Estimated by a model fitted to DFT

{"compound": "Fm-3m Co2MnGe(111) on I-42d ZnGeAs2(110)", "method": "ML-predicted r2SCAN+rVV10", "remark": "this method failed a lab check: work of separation", "work of separation [J/m²]": 2.63}
{"compound": "BaNbO₃(100) (Pm3̄m)/zinc sulfide (110) (F4̄3m) interface", "method": "ML-predicted r2SCAN+rVV10", "remark": "this method failed a lab check: work of separation", "work of separation [J/m²]": 0.84}
{"compound": "NdCd(110) (Pm3̄m)/barium titanate (100) (P4mm) interface", "method": "ML-predicted r2SCAN+rVV10", "remark": "this method failed a lab check: work of separation", "work of separation [J/m²]": 2.43}
{"compound": "Nb₅N₆(0001) (P6₃/mcm)/gallium oxide (101̄1) (R3̄c) interface", "method": "ML-predicted r2SCAN+rVV10", "remark": "this method failed a lab check: work of separation", "work of separation [J/m²]": 2.78}
{"compound": "barium metasilicate (001) (P2₁2₁2₁)/tungsten diselenide (0001) (P6₃/mmc) interface", "method": "ML-predicted r2SCAN+rVV10", "work of separation [J/m²]": 0.33}
{"compound": "Cmcm Hf3AlN(010) on P-3m1 Sc2C(0001)", "method": "ML-predicted r2SCAN+rVV10", "work of separation [J/m²]": 2.87}
{"compound": "lanthanum tristannide (100) (Pm3̄m)/MgAu(100) (Pm3̄m) interface", "method": "ML-predicted r2SCAN+rVV10", "work of separation [J/m²]": 2.15}
{"compound": "thallium bismuth sulfide (101̄4) (R3̄m)/tin monoxide (001) (P4/nmm) interface", "method": "ML-predicted r2SCAN+rVV10", "work of separation [J/m²]": 0.36}
{"compound": "gold(111) (Fm3̄m)/titanium silicon carbide (0001) (P6₃/mmc) interface", "method": "ML-predicted r2SCAN+rVV10", "work of separation [J/m²]": 4.33}
{"compound": "ZrW₂(100) (Fd3̄m)/platinum diselenide (0001) (P3̄m1) interface", "method": "ML-predicted r2SCAN+rVV10", "work of separation [J/m²]": 2.82}
{"compound": "Cu₃Al(100) (Pmmn)/silver sulfate (001) (Fddd) interface", "method": "ML-predicted r2SCAN+rVV10", "remark": "this method failed a lab check: work of separation", "work of separation [J/m²]": 1.54}
{"compound": "dicalcium silicide (100) (Pnma)/Te₂SO₇(010) (Pmn2₁) interface", "method": "ML-predicted r2SCAN+rVV10", "work of separation [J/m²]": 0.98}
{"compound": "La₂BiO₂(103) (I4/mmm)/tungsten carbide (101̄1) (P6̄m2) interface", "method": "ML-predicted r2SCAN+rVV10", "work of separation [J/m²]": 1.89}
{"compound": "I4/mcm Ta2B(101) on Pbcn W2C(010)", "method": "ML-predicted r2SCAN+rVV10", "work of separation [J/m²]": 5.25}
{"compound": "yttrium nitride (100) (Fm3̄m)/potassium cuprate(III) (010) (Cmcm) interface", "method": "ML-predicted r2SCAN+rVV10", "work of separation [J/m²]": 0.57}
{"compound": "aluminum(111)/vanadium carbide (110)", "method": "ML-predicted r2SCAN+rVV10", "remark": "this method has passed no lab check, and failed one on pairs that react", "work of separation [J/m²]": 3.64}